Surrogate-model predictions

When Pnma YCuS2(100) on I4/m Ba2CaWO6(110) is calculated with ML-r2SCAN+rVV10, the work of separation is 1.06 J/m². We ran ML-r2SCAN+rVV10 on Rh (001) on a MoC (10−10) (tungsten carbide type) substrate (remark: this method has passed no lab check, and failed one on pairs that react) and found that its work of separation is 5.35 J/m².